Surrogate-model predictions

## C2/m Hf2Te(001) grown on C2/c SrGa4O7(110)
ML-r2SCAN+rVV10 results
remark: this method failed a lab check: work of separation
interfacial work of separation: 1.54 J/m²

## Fm-3m VN(100) grown on Pbcn Rh2S3(100)
ML-r2SCAN+rVV10 results
remark: this method failed a lab check: work of separation
interfacial work of separation: 1.03 J/m²

## Pnma CuSbS2(001) on P6/mmm Li3N(11-20)
ML-r2SCAN+rVV10 results
interfacial work of separation: 1.47 J/m²

## Pm-3m VRh3(111) grown on P6_3/mmc Ti(0001)
ML-r2SCAN+rVV10 results
interfacial work of separation: 5.41 J/m²

## P-3m1 ZrSe2(0001) grown on I4/mmm Ca4P2O(001)
ML-r2SCAN+rVV10 results
interfacial work of separation: 0.64 J/m²

## P6/mmm YB2(10-11) grown on I4_1md NbP(101)
ML-r2SCAN+rVV10 results
interfacial work of separation: 2.72 J/m²

## C2/m Nb6C5(021) grown on I4/mmm Hf3Te2(001)
ML-r2SCAN+rVV10 results
interfacial work of separation: 1.02 J/m²

## Be(0001)/TaSi2(10−11)
ML-r2SCAN+rVV10 results
remark: this method has passed no lab check, and failed one on pairs that react
interfacial work of separation: 3.06 J/m²